Machine-learning estimates, not calculations

- cubic CaF2 (Fm-3m), complex of substitutional scandium on the calcium site and substitutional gallium on the fluorine site: ML-hybrid DFT (HSE06) association energy (isolated defects minus complex) for (Ga_F-Sc_Ca)′′ from Ga_F′ + Sc_Ca′ 0.71 eV
- zinc-blende GaAs (F-43m), C on Ga's site next to interstitial vanadium (V, which isn't a vacancy): surrogate hybrid DFT (HSE06) association energy (isolated defects minus complex) for n-type limit, EF = Ec 1.46 eV
- polar orthorhombic HfO2 (Pca2_1), complex of substitutional silicon on the hafnium site and substitutional calcium on the hafnium site: ML-hybrid DFT (HSE06) association energy (isolated defects minus complex) for (Ca_Hf-Si_Hf)′′′′ from Ca_Hf′′ + Si_Hf′′ -0.23 eV
- β-Si3N4 (P63/m), Li on Si's site next to interstitial K: estimated hybrid DFT (HSE06) association energy (isolated defects minus complex) for (Li_Si-K_i)′′ from Li_Si′′′ + K_i^• 2.89 eV
- MgO, complex of fluorine in an interstitial position and substitutional hafnium on the magnesium site: surrogate hybrid DFT (HSE06) association energy (isolated defects minus complex) for neutral pair from neutral constituents 5.47 eV
- HfZrO4 (Pc), Ba on Hf's site next to interstitial Na, an ordered alloy: ML-estimated hybrid DFT (HSE06) association energy (isolated defects minus complex) for neutral pair from neutral constituents 4.18 eV
- wurtzite GaN (P63mc), Sn on Ga's site next to interstitial Be: estimated hybrid DFT (HSE06) association energy (isolated defects minus complex) for neutral pair from neutral constituents 0.06 eV
- hexagonal La2O3 (P-3m1), complex of beryllium in an interstitial position and substitutional carbon on the oxygen site: ML-hybrid DFT (HSE06) association energy (isolated defects minus complex) for (C_O-Be_i)^× from C_O′′ + Be_i^•• 1.89 eV
- GaP, complex of a vacant phosphorus site and substitutional selenium on the phosphorus site: ML-hybrid DFT (HSE06) association energy (isolated defects minus complex) for (Se_P-Va_P)^•• from Se_P^• + Va_P^• -0.11 eV
- α-Al2O3 (R-3c), As on Al's site next to N on O's site: estimated hybrid DFT (HSE06) association energy (isolated defects minus complex) for EF = Ev + Eg/2 2.06 eV
- ZnO, complex of substitutional tin on the zinc site and substitutional carbon on the oxygen site: ML-estimated hybrid DFT (HSE06) association energy (isolated defects minus complex) for n-type limit, EF = Ec 1.96 eV
- bixbyite Y2O3, complex of carbon in an interstitial position and substitutional tantalum on the yttrium site: ML-predicted hybrid DFT (HSE06) association energy (isolated defects minus complex) for (Ta_Y-C_i)^••• from Ta_Y^•• + C_i^• -0.02 eV
- HfSiO4 (I41/amd), In on Si's site next to La on Hf's site: ML-hybrid DFT (HSE06) association energy (isolated defects minus complex) for neutral pair from neutral constituents 0.33 eV
- wurtzite BeO (P6_3mc), complex of carbon in an interstitial position and a vacant oxygen site: estimated hybrid DFT (HSE06) association energy (isolated defects minus complex) for (Va_O-C_i)′′ from Va_O^× + C_i′′ 2.22 eV
- Ge, complex of manganese in an interstitial position and a substitutional carbon atom: ML-predicted hybrid DFT (HSE06) association energy (isolated defects minus complex) for (C_Ge-Mn_i)^•• from C_Ge^× + Mn_i^•• 0.12 eV
- zinc-blende InP (F-43m), La on In's site next to interstitial Cl: ML-predicted hybrid DFT (HSE06) association energy (isolated defects minus complex) for neutral pair from neutral constituents 0.31 eV
- 4H-SiC (P63mc), Cl on Si's site next to Cr on C's site: estimated hybrid DFT (HSE06) association energy (isolated defects minus complex) for neutral pair from neutral constituents 2.13 eV
- cubic BN, complex of substitutional gallium on the boron site and substitutional carbon on the nitrogen site: ML-predicted hybrid DFT (HSE06) association energy (isolated defects minus complex) for (C_N-Ga_B)^× from C_N^× + Ga_B^× 0.07 eV
- monoclinic ZrO2, complex of substitutional calcium on the zirconium site and substitutional beryllium on the zirconium site: ML-predicted hybrid DFT (HSE06) association energy (isolated defects minus complex) for Fermi level at the host's own trapped hole's level 1.34 eV
- cubic C (Fd-3m), complex of a substitutional zinc atom and a substitutional boron atom: surrogate hybrid DFT (HSE06) association energy (isolated defects minus complex) for n-type limit, EF = Ec -3.69 eV
- romarchite (SnO), complex of substitutional phosphorus on the oxygen site and substitutional fluorine on the oxygen site: surrogate hybrid DFT (HSE06) association energy (isolated defects minus complex) for EF = Ev + Eg/2 0.36 eV
- monoclinic Ga2O3, complex of substitutional niobium on the gallium site and substitutional nitrogen on the oxygen site: ML-hybrid DFT (HSE06) association energy (isolated defects minus complex) for neutral pair from neutral constituents 1.77 eV
- alpha-quartz SiO2, complex of substitutional phosphorus on the oxygen site and substitutional hafnium on the silicon site: ML-hybrid DFT (HSE06) association energy (isolated defects minus complex) for (Hf_Si-P_O)^•• from Hf_Si^× + P_O^•• 1.68 eV
- tetragonal SrTiO3 (I4/mcm), Ge on Ti's site next to Sn on Sr's site: ML-hybrid DFT (HSE06) association energy (isolated defects minus complex) for (Ge_Ti-Sn_Sr)^× from Ge_Ti^× + Sn_Sr^× -0.07 eV
- Si, complex of a substitutional iron atom and a substitutional boron atom: surrogate hybrid DFT (HSE06) association energy (isolated defects minus complex) for (B_Si-Fe_Si)^• from B_Si′ + Fe_Si^• + h⁺ 0.54 eV
- α-quartz GeO2, complex of substitutional iron on the germanium site and substitutional arsenic on the germanium site: estimated hybrid DFT (HSE06) association energy (isolated defects minus complex) for n-type limit, EF = Ec -0.14 eV
- 2H-WS2, complex of substitutional silicon on the tungsten site and substitutional sodium on the tungsten site: ML-hybrid DFT (HSE06) association energy (isolated defects minus complex) for (Na_W-Si_W)′ from Na_W′ + Si_W^× 1.22 eV
- orthorhombic Si2N2O (Cmc2_1), complex of hydrogen in an interstitial position and substitutional yttrium on the silicon site: ML-estimated hybrid DFT (HSE06) association energy (isolated defects minus complex) for (Y_Si-H_i)^× from Y_Si′ + H_i^• 1.81 eV
- ZnTe (F-43m), Al on Zn's site next to P on Te's site: surrogate hybrid DFT (HSE06) association energy (isolated defects minus complex) for (Al_Zn-P_Te)^× from Al_Zn^• + P_Te′ 0.67 eV
- AlN, complex of a nitrogen self-interstitial and substitutional magnesium on the aluminum site: surrogate hybrid DFT (HSE06) association energy (isolated defects minus complex) for (Mg_Al-N_i)′′ from Mg_Al′ + N_i′ -0.37 eV
- bixbyite In2O3 (Ia-3), K on In's site next to Sn on In's site: ML-hybrid DFT (HSE06) association energy (isolated defects minus complex) for neutral pair from neutral constituents 2.33 eV
- ZrSiO4 (I41/amd), As on Si's site next to F on O's site: surrogate hybrid DFT (HSE06) association energy (isolated defects minus complex) for (As_Si-F_O)′′ from As_Si′ + F_O′ 1.23 eV